ML-r2SCAN meta-GGA predicts that SrTi6Al2Zn9Ag4Au2 (R-3m) has a ρ0λ along the best axis of 28.0 ×10⁻¹⁶ Ω m².
ML-r2SCAN meta-GGA gives Si2Ru3Ge (R-3m) a ρ0λ along the best axis of 10.2 ×10⁻¹⁶ Ω m².
ML-r2SCAN meta-GGA gives LaLiZnSn2 (P4/nmm) a ρ0λ along the best axis of 30.7 ×10⁻¹⁶ Ω m².
ML-r2SCAN meta-GGA gives Hf12TiZnGa3Cu3 (P4/mmm) a ρ0λ along the best axis of 16.0 ×10⁻¹⁶ Ω m².
ML-r²SCAN+rVV10 predicts that SrAuN (C2/m) has a ρ0λ along the best axis of 47.8 ×10⁻¹⁶ Ω m².
ML-r2SCAN meta-GGA gives Ti2Ta4Ga3C3 (C2/c) a ρ0λ along the best axis of 16.9 ×10⁻¹⁶ Ω m².
ML-r2SCAN meta-GGA predicts that Ag4Pd2Al (Cmmm) has a ρ0λ along the best axis of 11.3 ×10⁻¹⁶ Ω m².
ML-r2SCAN meta-GGA predicts that MgCa2Co (Cmcm) has a ρ0λ along the best axis of 24.1 ×10⁻¹⁶ Ω m².
ML-r2SCAN meta-GGA predicts that Ni3Ru (Immm) has a ρ0λ along the best axis of 5.61 ×10⁻¹⁶ Ω m².
ML-r2SCAN meta-GGA predicts that La3Co14Ir (P-62m) has a ρ0λ along the best axis of 16.4 ×10⁻¹⁶ Ω m².
ML-r2SCAN meta-GGA gives La2RuCu3Ge4 (P-4m2) a ρ0λ along the best axis of 14.9 ×10⁻¹⁶ Ω m².
ML-r²SCAN+U predicts that Nb7ReNi2O16 (P4mm) has a ρ0λ along the best axis of 44.8 ×10⁻¹⁶ Ω m².